amorphous Hf55Ba45 oxynitride with 41% N by ML-DFT (r2SCAN) (remark: a learned potential made the glass) → static dielectric constant 17.1
glassy In0.75Sn0.14W0.11O1.735 by ML-DFT (r2SCAN) (remark: a learned potential made the glass) → static dielectric constant 16.8
glassy Si0.52B0.25Al0.23O1.76 by ML-DFT (r2SCAN) (remark: a learned potential made the glass) → static dielectric constant 4.28
amorphous Ge12Ga13Sb27Te48 by ML-DFT (r2SCAN) (remark: a learned potential made the glass) → static dielectric constant 31.5
glassy Al25Ge18Se57 by ML-DFT (r2SCAN) (remark: a learned potential made the glass) → static dielectric constant 12.1
glassy Mg0.62Al0.38OxNy (N/(N+O) = 0.13) by ML-DFT (r2SCAN) (remark: a learned potential made the glass) → static dielectric constant 9.7
amorphous Si43Te42S15 by ML-DFT (r2SCAN) (remark: a learned potential made the glass) → static dielectric constant 9.5
glassy Si0.46Sn0.28Mg0.26OxNy (N/(N+O) = 0.28) by ML-DFT (r2SCAN) (remark: a learned potential made the glass) → static dielectric constant 10.7
amorphous W57Ti27Sr16 oxide by ML-DFT (r2SCAN) (remark: a learned potential made the glass) → static dielectric constant 13.2
glassy Sn0.73Ca0.27O1.73 by ML-DFT (r2SCAN) (remark: a learned potential made the glass) → static dielectric constant 14.0
glassy Ge51Sb20Si29 by ML-DFT (r2SCAN) (remark: a learned potential made the glass) → static dielectric constant 21.7
glassy La0.32Ti0.31Ga0.26W0.11O1.82 by ML-DFT (r2SCAN) (remark: a learned potential made the glass) → static dielectric constant 19.7
glassy Zn0.65Si0.35OxNy (N/(N+O) = 0.65) by ML-DFT (r2SCAN) (remark: a learned potential made the glass) → static dielectric constant 11.6
glassy H20N32Ti48 (2.405 g/cm3) by ML-DFT (r2SCAN) (remark: a learned potential made the glass) → static dielectric constant 16.4
glassy Ta0.46Zr0.27Pb0.27O1.96 by ML-DFT (r2SCAN) (remark: a learned potential made the glass) → static dielectric constant 21.2
glassy Si0.5Mg0.29Al0.21O1.605 by ML-DFT (r2SCAN) (remark: a learned potential made the glass) → static dielectric constant 6.38
amorphous Te0.86Hf0.14Ox by ML-DFT (r2SCAN) (remark: a learned potential made the glass) → static dielectric constant 20.6
glassy Ga0.46In0.24Zn0.2Sn0.1O1.45 by ML-DFT (r2SCAN) (remark: a learned potential made the glass) → static dielectric constant 13.4
amorphous Ta60Hf27Al13 oxide by ML-DFT (r2SCAN) (remark: a learned potential made the glass) → static dielectric constant 16.6
glassy Ta0.5K0.5O1.5 by ML-DFT (r2SCAN) (remark: a learned potential made the glass) → static dielectric constant 11.4
glassy Ge20Sb39Se41 by ML-DFT (r2SCAN) (remark: a learned potential made the glass) → static dielectric constant 27.0
glassy W0.38In0.35Sn0.27O2.205 by ML-DFT (r2SCAN) (remark: a learned potential made the glass) → static dielectric constant 13.7
glassy Zr0.71La0.25Ta0.04O1.895 by ML-DFT (r2SCAN) (remark: a learned potential made the glass) → static dielectric constant 24.3
glassy Ga0.52In0.48O1.5 by ML-DFT (r2SCAN) (remark: a learned potential made the glass) → static dielectric constant 13.8
amorphous B60Si32Sn8 oxide by ML-DFT (r2SCAN) (remark: a learned potential made the glass) → static dielectric constant 4.12
glassy Al0.9Si0.1OxNy (N/(N+O) = 0.16) by ML-DFT (r2SCAN) (remark: a learned potential made the glass) → static dielectric constant 8.6
glassy Sr0.88Ta0.12O1.18 by ML-DFT (r2SCAN) (remark: a learned potential made the glass) → static dielectric constant 14.2
amorphous Ga48Te13Se39 by ML-DFT (r2SCAN) (remark: a learned potential made the glass) → static dielectric constant 13.3
glassy Ti0.76Zr0.24O2 by ML-DFT (r2SCAN) (remark: a learned potential made the glass) → static dielectric constant 29.8
glassy Al0.44Ge0.28W0.2Si0.08O1.98 by ML-DFT (r2SCAN) (remark: a learned potential made the glass) → static dielectric constant 7.15
glassy Bi0.53Al0.34Nb0.13O1.63 by ML-DFT (r2SCAN) (remark: a learned potential made the glass) → static dielectric constant 20.5
glassy Al0.58Si0.42OxNy (N/(N+O) = 0.4) by ML-DFT (r2SCAN) (remark: a learned potential made the glass) → static dielectric constant 8.3